Estimated by a model fitted to DFT

Co2FeAl(110) [Fm-3m] on a Mo3Ge(110) [Pm-3n] substrate by ML-r2SCAN+rVV10 -> W_sep 4.68 J/m²
ZrW2(111) [Fd-3m] on a Mo2GaC(0001) [P63/mmc] substrate by ML-r2SCAN+rVV10 -> W_sep 6.65 J/m²
Mo3Te4(10-11) [R-3] on a SiO2(001) [I-42d] substrate by ML-r2SCAN+rVV10 (remark: this method failed a lab check: work of separation) -> W_sep 0.83 J/m²
I41md TaP(001) on P63/mmc CuS(0001) by ML-r2SCAN+rVV10 -> W_sep 3.68 J/m²
Ti6Ge5(010) [Ibam] on a BiOI(001) [P4/nmm] substrate by ML-r2SCAN+rVV10 (remark: this method failed a lab check: work of separation) -> W_sep 0.55 J/m²
Yb3Si5(10-11) [P-62m] on a MgCu2(110) [Fd-3m] substrate by ML-r2SCAN+rVV10 -> W_sep 2.32 J/m²
Pd4Se(100) [P-421c] on a BeSe(110) [F-43m] substrate by ML-r2SCAN+rVV10 (remark: this method failed a lab check: work of separation) -> W_sep 1.47 J/m²
Ta2GaC(0001) [P63/mmc] on a Ti(0001) [P63/mmc] substrate by ML-r2SCAN+rVV10 -> W_sep 5.09 J/m²
NbTe2(10-1) [C2/m] on a Ca2Ta2O7(100) [Fd-3m] substrate by ML-r2SCAN+rVV10 (remark: this method failed a lab check: work of separation) -> W_sep 0.54 J/m²
Ga(010)/LaAlO3(11−20) (rhombohedral perovskite type) interface by ML-r2SCAN+rVV10 (remark: this method failed a lab check: a work of adhesion's change between two substrates) -> W_sep 1.02 J/m²
Ni(111)/CaTiO3(001) (orthorhombic perovskite type) interface by ML-r2SCAN+rVV10 (remark: this method failed a lab check: a work of adhesion's change between two substrates) -> W_sep 1.28 J/m²
K(110)/ZrSi(210) (FeB type) interface by ML-r2SCAN+rVV10 (remark: this method has passed no lab check, and failed one on pairs that react) -> W_sep 0.9 J/m²
TiAl(101)/W-ended W2B(001) (CuAl2 type) interface by ML-r2SCAN+rVV10 (remark: this method has passed no lab check, and failed one on pairs that react) -> W_sep 5.01 J/m²
V5Si3(100) [I4/mcm] on a BiOI(001) [P4/nmm] substrate by ML-r2SCAN+rVV10 (remark: this method failed a lab check: work of separation) -> W_sep 1.08 J/m²
Ru4Si3(001) [Pnma] on a TiB2(0001) [P6/mmm] substrate by ML-r2SCAN+rVV10 -> W_sep 5.54 J/m²
TaB(111) [Cmcm] on a PtSi(101) [Pnma] substrate by ML-r2SCAN+rVV10 -> W_sep 3.59 J/m²